Estimates for ideal, clean interfaces

Crystal & Functional & Remark & Result \\
\hline
Sb₂O₃(100) (valentinite structure) covered by RuAl(110) & ML-estimated r²SCAN+rVV10 & this method failed a lab check: a work of adhesion's change between two substrates & separation work 0.81 J m⁻² \\
Pm3̄n Nb₃Sn(110)/Pnma ZrPtGe(100) & ML-estimated r²SCAN+rVV10 & - & ideal work of separation (W_sep) 4.19 J m⁻² \\
Cmcm YGe₃(010)/Im3̄m Mo(100) & ML-estimated r²SCAN+rVV10 & - & ideal work of separation (W_sep) 4.19 J m⁻² \\
Pm-3m RuAl(100) on Pmmn RuB2(110) & ML-estimated r²SCAN+rVV10 & - & ideal work of separation (W_sep) 5.23 J m⁻² \\
R3̄c Ga₂O₃(0001)/P6₃mc CdSe(0001)A & ML-estimated r²SCAN+rVV10 & - & ideal work of separation (W_sep) 0.43 J m⁻² \\
Pm3̄m TmTl(110)/Fm3̄m LiI(110) & ML-estimated r²SCAN+rVV10 & this method failed a lab check: work of separation & ideal work of separation (W_sep) 0.63 J m⁻² \\
P-3m1 Tm2O2S(0001) on I41/amd ScPO4(100) & ML-estimated r²SCAN+rVV10 & - & ideal work of separation (W_sep) 1.14 J m⁻² \\
P2₁/m HfS₃(001)/Pbcn Rh₂O₃(001) & ML-estimated r²SCAN+rVV10 & - & ideal work of separation (W_sep) 0.57 J m⁻² \\
R3̄c LaCuO₃(011̄2)/I4/mmm La₂BiO₂(101) & ML-estimated r²SCAN+rVV10 & - & ideal work of separation (W_sep) 3.53 J m⁻² \\
P6̄m2 WN(0001)/R3̄m RbDyO₂(101̄4) & ML-estimated r²SCAN+rVV10 & this method failed a lab check: work of separation & ideal work of separation (W_sep) 1.72 J m⁻² \\
R-3m MgAl2Se4(0001) on Pm-3m SrTiO3(110) & ML-estimated r²SCAN+rVV10 & - & ideal work of separation (W_sep) 0.23 J m⁻² \\
P42/mnm MoO2(100) on Fd-3m Ge(100) & ML-estimated r²SCAN+rVV10 & this method failed a lab check: work of separation & ideal work of separation (W_sep) 1.17 J m⁻² \\
P4/mmm CoPt(101)/C2/m NbSb₂(101̄) & ML-estimated r²SCAN+rVV10 & - & ideal work of separation (W_sep) 2.17 J m⁻² \\
P63/mmc Be(10-11) on P-4m2 InGaP2(112) [zincblende (110)] & ML-estimated r²SCAN+rVV10 & this method failed a lab check: work of separation & ideal work of separation (W_sep) 1.49 J m⁻² \\
Cmcm ZrGe₂(001)/Pbcn Mo₂C(111) & ML-estimated r²SCAN+rVV10 & - & ideal work of separation (W_sep) 3.08 J m⁻² \\
Fm3̄m Co₂MnSi(111)/I4/mcm BaTe₂(112) & ML-estimated r²SCAN+rVV10 & this method failed a lab check: work of separation & ideal work of separation (W_sep) 1.81 J m⁻² \\
Fm-3m LaS(100) on I4/mcm Mo2B(101) & ML-estimated r²SCAN+rVV10 & - & ideal work of separation (W_sep) 2.14 J m⁻² \\
P6₃/mmc PdTe(101̄0)/Fm3̄m TaC(100) & ML-estimated r²SCAN+rVV10 & - & ideal work of separation (W_sep) 1.01 J m⁻² \\
C2/m CuAl(001)/Cmcm NiB(110) & ML-estimated r²SCAN+rVV10 & - & ideal work of separation (W_sep) 3.31 J m⁻² \\
P6̄2m Pd₂Ge(101̄0)/Immm V₃B₄(001) & ML-estimated r²SCAN+rVV10 & - & ideal work of separation (W_sep) 3.89 J m⁻² \\
C2/m Pt₃Si(111̄)/Fd3̄m SrPd₂(111) & ML-estimated r²SCAN+rVV10 & - & ideal work of separation (W_sep) 2.83 J m⁻² \\
Pnma BaSi₂O₅(100)/R3̄m Bi₄Te₃(101̄4) & ML-estimated r²SCAN+rVV10 & - & ideal work of separation (W_sep) 0.34 J m⁻² \\
Pnnm PtGe2(010) on R-3m KHoS2(10-14) & ML-estimated r²SCAN+rVV10 & this method failed a lab check: work of separation & ideal work of separation (W_sep) 0.76 J m⁻² \\
P6/mmm MgB2(0001) on P63/mmc MoTe2(0001) & ML-estimated r²SCAN+rVV10 & this method failed a lab check: work of separation & ideal work of separation (W_sep) 0.63 J m⁻² \\